Estimated by a model fitted to DFT

## Pnnm CuSe2(001) on Pmmn Cu3Ge(001)
estimated r2SCAN+rVV10 results
interfacial work of separation: 1.35 J/m2

## TiIr3(100)/Nb3Au(100) interface
estimated r2SCAN+rVV10 results
interfacial work of separation: 5.32 J/m2

## α-W(110)/Sb2TeSe2(0001) interface
estimated r2SCAN+rVV10 results
remark: this method failed a lab check: work of separation
interfacial work of separation: 2.27 J/m2

## Ta5Ge3(110)/GaAsO4(01-12) interface
estimated r2SCAN+rVV10 results
remark: this method failed a lab check: work of separation
interfacial work of separation: 3.32 J/m2

## Ni2Ge(101)/TiAl(001) interface
estimated r2SCAN+rVV10 results
interfacial work of separation: 4.21 J/m2

## MnPt(001)/TiTc(100) interface
estimated r2SCAN+rVV10 results
interfacial work of separation: 4.75 J/m2

## Ga2O3(010) (β-gallia structure) with a Pd(001) overlayer
estimated r2SCAN+rVV10 results
remark: this method failed a lab check: a work of adhesion's change between two substrates
interfacial work of separation: 1.84 J/m2

## MgS(100)/Bi2Se3(0001) interface
estimated r2SCAN+rVV10 results
interfacial work of separation: 0.31 J/m2

## Y2BiO2(001)/SrTiO3(100) interface
estimated r2SCAN+rVV10 results
remark: this method failed a lab check: work of separation
interfacial work of separation: 2.88 J/m2

## ScN(100)/TlSbTe2(10-14) interface
estimated r2SCAN+rVV10 results
interfacial work of separation: 0.6 J/m2

## Ag(110)/Sr3BiN(110) interface
estimated r2SCAN+rVV10 results
remark: this method failed a lab check: work of separation
interfacial work of separation: 1.29 J/m2

## LiCl(100)/OsP2(101) interface
estimated r2SCAN+rVV10 results
interfacial work of separation: 0.29 J/m2

## Sc-ended ScB2(11−21) (aluminium diboride structure) with a Ba(110) overlayer
estimated r2SCAN+rVV10 results
remark: this method has passed no lab check, and failed one on pairs that react
interfacial work of separation: 1.15 J/m2

## BaO2(001)/Y3TaO7(010) interface
estimated r2SCAN+rVV10 results
interfacial work of separation: 0.75 J/m2

## Ni(100)/FeNi3(111) interface
estimated r2SCAN+rVV10 results
interfacial work of separation: 4.28 J/m2

## Fm-3m BaO(100) on Fm-3m Be2C(111)
estimated r2SCAN+rVV10 results
interfacial work of separation: 1 J/m2

## Fd-3m YPt2(111) on I4/mmm Sr2TiO4(001)
estimated r2SCAN+rVV10 results
remark: this method failed a lab check: work of separation
interfacial work of separation: 1.53 J/m2

## HfTe5(010)/Ti3SiC2(0001) interface
estimated r2SCAN+rVV10 results
interfacial work of separation: 2.44 J/m2

## PdCoO2(01−12) (delafossite structure) with a Be(0001) overlayer
estimated r2SCAN+rVV10 results
remark: this method has passed no lab check, and failed one on pairs that react
interfacial work of separation: 2.85 J/m2

## TbHg(110)/BeSe(110) interface
estimated r2SCAN+rVV10 results
remark: this method failed a lab check: work of separation
interfacial work of separation: 1.34 J/m2

## CaS(100)/AgLaOS(001) interface
estimated r2SCAN+rVV10 results
interfacial work of separation: 1.24 J/m2

## LaInO3(001)/cubic SrZrO3(110) interface
estimated r2SCAN+rVV10 results
interfacial work of separation: 2.98 J/m2

## TiO2-ended SrTiO3(001) (cubic perovskite structure) with a Ca(001) overlayer
estimated r2SCAN+rVV10 results
remark: this method failed a lab check: a work of adhesion's change between two substrates
interfacial work of separation: 2.65 J/m2

## I4/mmm TiH2(101) on Fm-3m BaO(100)
estimated r2SCAN+rVV10 results
remark: this method failed a lab check: work of separation
interfacial work of separation: 0.6 J/m2

## FeNi3(100)/W2C(111) interface
estimated r2SCAN+rVV10 results
interfacial work of separation: 4.6 J/m2

## ZrGe(001)/Cu3Au(110) interface
estimated r2SCAN+rVV10 results
interfacial work of separation: 2.56 J/m2

## NbTe4(110)/Tl(0001) interface
estimated r2SCAN+rVV10 results
interfacial work of separation: 0.51 J/m2

## ZrSi(001)/BiTaO4(010) interface
estimated r2SCAN+rVV10 results
remark: this method failed a lab check: work of separation
interfacial work of separation: 1.63 J/m2

## Pd2Si(0001) (Fe2P structure) with a CoAl(110) overlayer
estimated r2SCAN+rVV10 results
remark: this method has passed no lab check, and failed one on pairs that react
interfacial work of separation: 3.27 J/m2

## P63/mmc NiSb(10-11) on Im-3m Nb(100)
estimated r2SCAN+rVV10 results
interfacial work of separation: 3.68 J/m2

## P-6m2 WC(11-20) on R-3m RbErO2(0001)
estimated r2SCAN+rVV10 results
remark: this method failed a lab check: work of separation
interfacial work of separation: 0.43 J/m2

## TiO2(110) [P4_2/mnm]/YCuS2(100) interface
estimated r2SCAN+rVV10 results
interfacial work of separation: 1.37 J/m2